# Approximate values from a learned model for known or invented materials (not calculations)

* Al2SiO5 [Pnnm], Cu_i: an ML model of the study of a defect (r2SCAN, against HSE06's band edges) (remark: further charges may be stable) ΔE_f of the defect at midgap under optimal growth conditions for its formation 1.87 eV